Estimates for ideal, clean interfaces

Compound & Theory & Remark & Work of separation [J/m²] \\
\hline
NbRh₃ (100) (Pm3̄m) on top of MgTe (112̄0) (P6₃mc) & ML-predicted r²SCAN+rVV10 & this method failed a lab check: work of separation & 2.18 \\
Pm-3m BaMoO3(100) on Pm-3m Pd3Sn(111) & ML-predicted r²SCAN+rVV10 & - & 1.57 \\
ThRh₃ (100) (Pm3̄m) on top of Sc₂Te₃ (001) (Fddd) & ML-predicted r²SCAN+rVV10 & this method failed a lab check: work of separation & 2.44 \\
Ga(010) on HfGeO4(112) (scheelite structure) & ML-predicted r²SCAN+rVV10 & this method failed a lab check: a work of adhesion's change between two substrates & 1.37 \\
CoAl(110) on PbF2(111) (fluorite structure) & ML-predicted r²SCAN+rVV10 & this method failed a lab check: a work of adhesion's change between two substrates & 1.06 \\
Fm-3m ScB12(100) on I4/mmm TaNi2(110) & ML-predicted r²SCAN+rVV10 & - & 4.41 \\
Hf₃Te₂ (001) (I4/mmm) on top of Ti₃AlC (100) (Pm3̄m) & ML-predicted r²SCAN+rVV10 & - & 1.05 \\
TmTl (100) (Pm3̄m) on top of SrSn (010) (Cmcm) & ML-predicted r²SCAN+rVV10 & - & 1.3 \\